Estimated by a model fitted to DFT

Fm-3m CaO(100) on Fm-3m KBr(100) by ML-r2SCAN+rVV10 => separation work 0.3 J/m^2
film of V3B4 (112) [Immm] on Cu3Al (021) [Pmmn] by ML-r2SCAN+rVV10 => separation work 3.2 J/m^2
film of PdCoO2 (01-15) [R-3m] on NdTe (100) [Fm-3m] by ML-r2SCAN+rVV10 => separation work 2.7 J/m^2
film of PtCoO2 (0001) [R-3m] on Hf (0001) [P6_3/mmc] by ML-r2SCAN+rVV10 => separation work 7.4 J/m^2
film of Nb (110) [Im-3m] on Pt2Si (100) [I4/mmm] by ML-r2SCAN+rVV10 => separation work 4.2 J/m^2
P63/mmc Ti2AlN(0001) on Fd-3m HfMo2(110) by ML-r2SCAN+rVV10 => separation work 4.3 J/m^2
film of BaNb4O6 (001) [P4/mmm] on AgScO2 (01-12) [R-3m] by ML-r2SCAN+rVV10 (remark: this method failed a lab check: work of separation) => separation work 1 J/m^2
film of V3B4 (001) [Immm] on Nb5Te4 (110) [I4/m] by ML-r2SCAN+rVV10 => separation work 2.4 J/m^2
film of YbIn (100) [Pm-3m] on Fe3Al2Si3 (001) [P-1] by ML-r2SCAN+rVV10 (remark: this method failed a lab check: work of separation) => separation work 2.7 J/m^2
Fe (110)/HfC (110) (rock salt type) by ML-r2SCAN+rVV10 (remark: this method has passed no lab check, and failed one on pairs that react) => ideal work of separation (W_sep) 4.7 J/m^2
film of Ti3AlC (110) [Pm-3m] on SiO2 (10-11) [P3_221] by ML-r2SCAN+rVV10 (remark: this method failed a lab check: work of separation) => separation work 3.2 J/m^2
film of Au (111) [Fm-3m] on BaF2 (110) [Fm-3m] by ML-r2SCAN+rVV10 (remark: this method failed a lab check: work of separation) => separation work 0.4 J/m^2
P-3m1 SiTe2(10-10) on P-3m1 Nd2O3(0001) by ML-r2SCAN+rVV10 (remark: this method failed a lab check: work of separation) => separation work 0.5 J/m^2
C2/m CuAl(001) on R-3m Bi2Te2Se(0001) by ML-r2SCAN+rVV10 (remark: this method failed a lab check: work of separation) => separation work 0.9 J/m^2
film of Cu2CdSnS4 (001) [I-42m] on MgH2 (101) [P4_2/mnm] by ML-r2SCAN+rVV10 => separation work 0.5 J/m^2
film of Sn (100) [I4_1/amd] on InGaN2 (110) [Pmc2_1] [wurtzite (10-10)] by ML-r2SCAN+rVV10 (remark: this method failed a lab check: work of separation) => separation work 1.5 J/m^2